- interface of β-Ga<sub>0.5</sub>Al<sub>1.5</sub>O<sub>3</sub> with β-Ga<sub>2</sub>O<sub>3</sub> (substrate: β-Ga<sub>2</sub>O<sub>3</sub>(−201)): an ML model of a dielectric-dependent hybrid + spin-orbit coupling (remark: this method failed a lab check) valence band offset of the first layer with respect to the second layer -0.3 eV
- K0.5Ag0.5NbO3/Sr0.5Pb0.5TiO3 on SrHf0.25Ti0.75O3(001): an ML model of a dielectric-dependent hybrid + spin-orbit coupling (remark: this method failed a lab check) valence band offset of the first layer with respect to the second layer -0.6 eV
- interface of Pb<sub>0.5</sub>Ba<sub>0.5</sub>SnO<sub>3</sub> with LaAlO<sub>3</sub> (substrate: Ca<sub>0.5</sub>Pb<sub>0.5</sub>Zr<sub>0.5</sub>Hf<sub>0.5</sub>O<sub>3</sub>(001)): an ML model of a dielectric-dependent hybrid + spin-orbit coupling (remark: this method failed a lab check) valence band offset of the first layer with respect to the second layer -0.2 eV
- interface of YScO<sub>3</sub> with PbTi<sub>0.25</sub>Hf<sub>0.75</sub>O<sub>3</sub> (substrate: PbSnO<sub>3</sub>(001)): an ML model of a dielectric-dependent hybrid + spin-orbit coupling (remark: this method failed a lab check) valence band offset of the first layer with respect to the second layer -0.9 eV
- interface of Sr<sub>0.5</sub>Ba<sub>0.5</sub>HfO<sub>3</sub> with Y<sub>0.5</sub>Bi<sub>0.5</sub>Sc<sub>0.25</sub>Lu<sub>0.75</sub>O<sub>3</sub> (substrate: AgNbO<sub>3</sub>(001)): an ML model of a dielectric-dependent hybrid + spin-orbit coupling (remark: this method failed a lab check) valence band offset of the first layer with respect to the second layer -1.6 eV
- interface of Na<sub>0.5</sub>K<sub>0.5</sub>TaO<sub>3</sub> with Ag<sub>0.5</sub>K<sub>0.5</sub>NbO<sub>3</sub> (substrate: LaGaO<sub>3</sub>(001)): an ML model of a dielectric-dependent hybrid + spin-orbit coupling (remark: this method failed a lab check) valence band offset of the first layer with respect to the second layer -0.8 eV
- β-Al1.25In0.5Ga0.25O3/β-Al0.5In0.25Ga1.25O3 on β-Al0.5Ga1.5O3(−201): an ML model of a dielectric-dependent hybrid + spin-orbit coupling (remark: this method failed a lab check) valence band offset of the first layer with respect to the second layer 0.0 eV
- PbZr0.25Ge0.75O3/CaSnO3 on Ba0.5Pb0.5TiO3(001): an ML model of a dielectric-dependent hybrid + spin-orbit coupling (remark: this method failed a lab check) valence band offset of the first layer with respect to the second layer 1.5 eV
- interface of Ba<sub>0.5</sub>Ca<sub>0.5</sub>Zr<sub>0.75</sub>Ge<sub>0.25</sub>O<sub>3</sub> with CaHfO<sub>3</sub> (substrate: KSbO<sub>3</sub>(001)): an ML model of a dielectric-dependent hybrid + spin-orbit coupling (remark: this method failed a lab check) valence band offset of the first layer with respect to the second layer 0.0 eV
- interface of β-Ga<sub>1.75</sub>In<sub>0.25</sub>O<sub>3</sub> with β-Ga<sub>0.75</sub>Al<sub>1.25</sub>O<sub>3</sub> (substrate: β-Al<sub>1.5</sub>In<sub>0.25</sub>Ga<sub>0.25</sub>O<sub>3</sub>(001)): an ML model of a dielectric-dependent hybrid + spin-orbit coupling (remark: this method failed a lab check) valence band offset of the first layer with respect to the second layer 0.3 eV
- interface of β-Ga<sub>2</sub>O<sub>3</sub> with β-Ga<sub>0.5</sub>Al<sub>1.5</sub>O<sub>3</sub> (substrate: β-Ga<sub>2</sub>O<sub>3</sub>(001)): an ML model of a dielectric-dependent hybrid + spin-orbit coupling (remark: this method failed a lab check) valence band offset of the first layer with respect to the second layer 0.3 eV
- interface of LaGaO<sub>3</sub> with Ag<sub>0.5</sub>K<sub>0.5</sub>NbO<sub>3</sub> (substrate: K<sub>0.5</sub>Na<sub>0.5</sub>TaO<sub>3</sub>(001)): an ML model of a dielectric-dependent hybrid + spin-orbit coupling (remark: this method failed a lab check) valence band offset of the first layer with respect to the second layer -0.5 eV
- KTaO3/La0.5Y0.5Al0.25Sc0.75O3 on LaGaO3(001): an ML model of a dielectric-dependent hybrid + spin-orbit coupling (remark: this method failed a lab check) valence band offset of the first layer with respect to the second layer -0.2 eV
- interface of β-In<sub>1.5</sub>La<sub>0.5</sub>O<sub>3</sub> with β-Al<sub>0.25</sub>In<sub>0.5</sub>Ga<sub>1.25</sub>O<sub>3</sub> (substrate: β-Ga<sub>2</sub>O<sub>3</sub>(−201)): an ML model of a dielectric-dependent hybrid + spin-orbit coupling (remark: this method failed a lab check) valence band offset of the first layer with respect to the second layer 0.3 eV
- interface of BaTi<sub>0.5</sub>Sn<sub>0.5</sub>O<sub>3</sub> with SrZrO<sub>3</sub> (substrate: LaScO<sub>3</sub>(001)): an ML model of a dielectric-dependent hybrid + spin-orbit coupling (remark: this method failed a lab check) valence band offset of the first layer with respect to the second layer 0.3 eV
- interface of Bi<sub>0.5</sub>La<sub>0.5</sub>ScO<sub>3</sub> with K<sub>0.5</sub>Na<sub>0.5</sub>Ta<sub>0.25</sub>Nb<sub>0.75</sub>O<sub>3</sub> (substrate: LaScO<sub>3</sub>(001)): an ML model of a dielectric-dependent hybrid + spin-orbit coupling (remark: this method failed a lab check) valence band offset of the first layer with respect to the second layer 0.6 eV
- interface of β-AlGa<sub>0.75</sub>In<sub>0.25</sub>O<sub>3</sub> with β-Al<sub>0.5</sub>In<sub>0.25</sub>Ga<sub>1.25</sub>O<sub>3</sub> (substrate: β-AlGaO<sub>3</sub>(001)): an ML model of a dielectric-dependent hybrid + spin-orbit coupling (remark: this method failed a lab check) valence band offset of the first layer with respect to the second layer -0.2 eV
- interface of LaGaO<sub>3</sub> with BaGe<sub>0.75</sub>Hf<sub>0.25</sub>O<sub>3</sub> (substrate: SrTiO<sub>3</sub>(001)): an ML model of a dielectric-dependent hybrid + spin-orbit coupling (remark: this method failed a lab check) valence band offset of the first layer with respect to the second layer 0.0 eV
- interface of β-Al<sub>1.25</sub>In<sub>0.5</sub>Ga<sub>0.25</sub>O<sub>3</sub> with β-Ga<sub>1.5</sub>Al<sub>0.5</sub>O<sub>3</sub> (substrate: β-Al<sub>1.5</sub>Ga<sub>0.5</sub>O<sub>3</sub>(−201)): an ML model of a dielectric-dependent hybrid + spin-orbit coupling (remark: this method failed a lab check) valence band offset of the first layer with respect to the second layer 0.2 eV
- interface of PbSnO<sub>3</sub> with LaScO<sub>3</sub> (substrate: PbZrO<sub>3</sub>(001)): an ML model of a dielectric-dependent hybrid + spin-orbit coupling (remark: this method failed a lab check) valence band offset of the first layer with respect to the second layer 0.6 eV
- interface of Sr<sub>0.5</sub>Pb<sub>0.5</sub>Zr<sub>0.5</sub>Hf<sub>0.5</sub>O<sub>3</sub> with LaY<sub>0.5</sub>Al<sub>0.5</sub>O<sub>3</sub> (substrate: SrTiO<sub>3</sub>(001)): an ML model of a dielectric-dependent hybrid + spin-orbit coupling (remark: this method failed a lab check) valence band offset of the first layer with respect to the second layer 0.9 eV
- KTaO3/Ba0.5Sr0.5TiO3 on Ba0.5Sr0.5Sn0.5Ge0.5O3(001): an ML model of a dielectric-dependent hybrid + spin-orbit coupling (remark: this method failed a lab check) valence band offset of the first layer with respect to the second layer -0.4 eV
- interface of β-Ga<sub>1.25</sub>Al<sub>0.75</sub>O<sub>3</sub> with β-In<sub>0.5</sub>Al<sub>1.5</sub>O<sub>3</sub> (substrate: β-InGaO<sub>3</sub>(−201)): an ML model of a dielectric-dependent hybrid + spin-orbit coupling (remark: this method failed a lab check) valence band offset of the first layer with respect to the second layer 0.1 eV
- interface of KNb<sub>0.5</sub>Ta<sub>0.5</sub>O<sub>3</sub> with PbTi<sub>0.75</sub>Sn<sub>0.25</sub>O<sub>3</sub> (substrate: BiSc<sub>0.75</sub>In<sub>0.25</sub>O<sub>3</sub>(001)): an ML model of a dielectric-dependent hybrid + spin-orbit coupling (remark: this method failed a lab check) valence band offset of the first layer with respect to the second layer -0.7 eV
- interface of KNbO<sub>3</sub> with Pb<sub>0.5</sub>Sr<sub>0.5</sub>TiO<sub>3</sub> (substrate: BaHf<sub>0.5</sub>Ge<sub>0.5</sub>O<sub>3</sub>(001)): an ML model of a dielectric-dependent hybrid + spin-orbit coupling (remark: this method failed a lab check) valence band offset of the first layer with respect to the second layer -0.6 eV
- interface of SrSn<sub>0.5</sub>Hf<sub>0.5</sub>O<sub>3</sub> with SrZrO<sub>3</sub> (substrate: Ba<sub>0.5</sub>Sr<sub>0.5</sub>Hf<sub>0.75</sub>Sn<sub>0.25</sub>O<sub>3</sub>(001)): an ML model of a dielectric-dependent hybrid + spin-orbit coupling (remark: this method failed a lab check) valence band offset of the first layer with respect to the second layer -0.1 eV
- interface of LaGa<sub>0.25</sub>Al<sub>0.75</sub>O<sub>3</sub> with AgSb<sub>0.5</sub>Ta<sub>0.5</sub>O<sub>3</sub> (substrate: LaAl<sub>0.75</sub>Sc<sub>0.25</sub>O<sub>3</sub>(001)): an ML model of a dielectric-dependent hybrid + spin-orbit coupling (remark: this method failed a lab check) valence band offset of the first layer with respect to the second layer -0.5 eV
- β-Al1.5Ga0.5O3/β-Al0.25In0.25Ga1.5O3 on β-Ga2O3(−201): an ML model of a dielectric-dependent hybrid + spin-orbit coupling (remark: this method failed a lab check) valence band offset of the first layer with respect to the second layer -0.5 eV
- K0.5Na0.5NbO3/K0.5Ag0.5SbO3 on SrSnO3(001): an ML model of a dielectric-dependent hybrid + spin-orbit coupling (remark: this method failed a lab check) valence band offset of the first layer with respect to the second layer -0.3 eV
- interface of Ba<sub>0.5</sub>Sr<sub>0.5</sub>Zr<sub>0.25</sub>Hf<sub>0.75</sub>O<sub>3</sub> with KTaO<sub>3</sub> (substrate: SrTiO<sub>3</sub>(001)): an ML model of a dielectric-dependent hybrid + spin-orbit coupling (remark: this method failed a lab check) valence band offset of the first layer with respect to the second layer 0.0 eV
- interface of Ag<sub>0.5</sub>K<sub>0.5</sub>TaO<sub>3</sub> with KNbO<sub>3</sub> (substrate: KNbO<sub>3</sub>(001)): an ML model of a dielectric-dependent hybrid + spin-orbit coupling (remark: this method failed a lab check) valence band offset of the first layer with respect to the second layer 0.1 eV
- interface of LaInO<sub>3</sub> with BiAlO<sub>3</sub> (substrate: BaHf<sub>0.75</sub>Sn<sub>0.25</sub>O<sub>3</sub>(001)): an ML model of a dielectric-dependent hybrid + spin-orbit coupling (remark: this method failed a lab check) valence band offset of the first layer with respect to the second layer -0.5 eV